Q: What does ML-DFT (r2SCAN) give for (SrO)0.6(ZnO)0.4 glass (remark: a learned potential made the glass)?
A: The zero-frequency dielectric constant is 13.2.

Task: estimate the ML-DFT (r2SCAN) result for Y0.43Si0.38Zr0.19O1.087N0.466 glass (remark: a learned potential made the glass).
Answer: zero-frequency dielectric constant 15.9

Task: estimate the ML-DFT (r2SCAN) result for amorphous B81Si11Ga8 oxide (remark: a learned potential made the glass).
Answer: zero-frequency dielectric constant 3.85

Q: What does ML-DFT (r2SCAN) give for amorphous Si79Sc21 oxynitride with 44% N (remark: a learned potential made the glass)?
A: The zero-frequency dielectric constant is 8.7.

Task: estimate the ML-DFT (r2SCAN) result for Ge33As35Se32 glass (remark: a learned potential made the glass).
Answer: zero-frequency dielectric constant 16.2

Q: What does ML-DFT (r2SCAN) give for Ge24Sb31Se45 glass (remark: a learned potential made the glass)?
A: The zero-frequency dielectric constant is 24.7.

Task: estimate the ML-DFT (r2SCAN) result for BiO0.982N0.345 glass (remark: a learned potential made the glass).
Answer: zero-frequency dielectric constant 26.8

Q: What does ML-DFT (r2SCAN) give for amorphous Si46C39H15 at 2.083 g/cm³ (remark: a learned potential made the glass)?
A: The zero-frequency dielectric constant is 9.1.